Approximate values from a learned model for real and hypothetical materials (not first-principles results).

ML-r2SCAN, quasi-harmonic to first order run on Co₂AlB₂ (space group No. 65) finished: direction-averaged linear expansion coefficient αL(300 K) computed with the r2SCAN functional = 8.7 10⁻⁶/K
ML-r2SCAN with HSE06's shift run on amorphous Ge-Se-P-S (34 at.% Se, 10 at.% P and 8 at.% S, balance Ge) (remark: a learned potential made the glass; this method failed a lab check) finished: predicted Tauc gap energy ET = 0.69 eV
ML-DFT-r2SCAN run on Na₃La₇O₉Se₃ (space group No. 173) finished: clamped-ion permittivity ε∞ computed with the r2SCAN functional = 4.75
ML-HSE06 + spin-orbit coupling run on Al₀.₇₅In₀.₂₅N/Al₀.₈₁₂₅In₀.₁₈₇₅N interface on a (0001) AlN substrate (remark: this method failed a lab check) finished: valence band step from In₀.₁₈₇₅Al₀.₈₁₂₅N to In₀.₂₅Al₀.₇₅N = 0.14 eV
ML-DFT-r2SCAN run on Ag₄Zn₂Ga (space group No. 65) finished: Drude plasma energy ħΩ_p = 6.88 eV
ML-DFT-r2SCAN run on W₄Mo₃ (space group No. 139), (310) surface plane finished: E_vac − EF = 4.12 eV
ML-DFT-HSE06 run on LiCl (space group No. 194), (101̄1) surface plane, from the bulk band edges finished: IP = 8.20 eV
ML-DFT-r2SCAN run on SrY₂PtO₆ (space group No. 146) finished: high-frequency relative permittivity = 4.58
ML-r2SCAN+rVV10 run on Ba₂SrB₂S₆ (space group No. 12) finished: effective mass (holes) = 0.88 mₑ
ML-DFT-r2SCAN run on ordered LiBTe₀.₅S₁.₅ (space group No. 5) finished: effective mass (holes) = 0.64 mₑ
ML-r2SCAN+rVV10 run on amorphous Te-Se-Bi (30 at.% Se and 21 at.% Bi, balance Te) (remark: a learned potential made the glass) finished: tensile modulus = 20.3 GPa
an ML model of a dielectric-dependent hybrid + spin-orbit coupling run on Ba0.5Pb0.5TiO3/Ba0.5Sr0.5TiO3 on SrHfO3(001) (remark: this method failed a lab check) finished: valence band step from Ba₀.₅Sr₀.₅TiO₃ to Ba₀.₅Pb₀.₅TiO₃ = 0.39 eV
ML-r2SCAN with HSE06 band edges run on NbIr₃/O-terminated diamond(110) metal-semiconductor junction (remark: this method failed a lab check) finished: φBn = 3.60 eV
ML-r2SCAN+rVV10 with HSE06 band edges run on TiN(001)/M′-fergusonite-structured YTaO₄(1̄11) finished: φBn = 1.08 eV
ML-DFT-r2SCAN run on La₃Ta on an a-SiO₂ substrate (remark: a learned potential made the glass; this method failed a lab check) finished: gate electrode EWF = 3.11 eV
ML-DFT-HSE06 run on CaNb₂O(As₄O₁₃)(As₂O₇) (space group No. 12) finished: predicted band gap Eg = 4.25 eV
ML-r2SCAN+rVV10 run on monolayer WSi2N4 on NbC(100) finished: rigid work of separation = 0.43 J/m^2
ML-DFT-r2SCAN run on Zr₃NiAl₂C (space group No. 227) finished: Drude plasma energy ħΩ_p = 1.73 eV
ML-r2SCAN+rVV10 with HSE06 band edges run on Rh(100)/single-layer HfS₂ junction (remark: this method failed a lab check) finished: φBn = 0.60 eV
ML-DFT-r2SCAN run on crystalline PtW on an a-HfSiO₄ substrate (remark: a learned potential made the glass; this method failed a lab check) finished: gate electrode EWF = 4.85 eV
ML-r2SCAN+rVV10 run on Ta(110) on TaSi2(11−21) (C40 structure) (remark: this method failed a lab check) finished: separation work = 4.53 J/m^2
ML-r2SCAN+rVV10 run on Sc5Os2Pt4 (space group P4/mmm) finished: K0 = 174 GPa
ML-r2SCAN+rVV10 run on glassy Si26.1Zn5Al2.5In2.1O64.2 (remark: a learned potential made the glass) finished: per-atom formation energy = -2.75 eV per atom
ML-DFT-HSE06 run on MnScNb₂Te₅ (space group No. 36) finished: predicted band gap Eg = 0.00 eV
ML-DFT-r2SCAN run on fcc Ag, gallium dissolved at low concentration finished: enthalpy of dissolution of the solute from its elemental form = -0.03 eV
ML-DFT-r2SCAN run on SrCr₂Th₂N₆ (space group No. 129) finished: K0 = 170 GPa
ML-r2SCAN with HSE06 band edges run on AlV₃O₉ (space group No. 15), interstitial hydrogen, in the growth that favours it most (remark: further charges may be stable) finished: formation energy with the Fermi level at midgap = -0.21 eV
ML-r2SCAN with HSE06 band edges run on Ga₁₄ReAs₆AuO₄₀ (space group No. 63), fluorine-for-oxygen substitution (remark: further charges may be stable) finished: (+/0) donor level above the valence band = 1.72 eV
ML-G0W0 with spin-orbit coupling run on HfZrTaGaO₈ (space group No. 216) finished: predicted band gap Eg = 5.38 eV
ML-DFT-r2SCAN run on NbRhSn (space group No. 216) (remark: without LO-TO splitting) finished: highest optical phonon frequency at Γ = 216 cm⁻¹
ML-r2SCAN+rVV10 run on BiGeTe₃ (space group No. 148), (112̄0) surface plane finished: surface formation energy = 0.45 J/m^2
ML-DFT-HSE06 run on Ca3V2Se8 (space group R-3m), (10-11) surface, from the bulk band edges finished: IP = 5.34 eV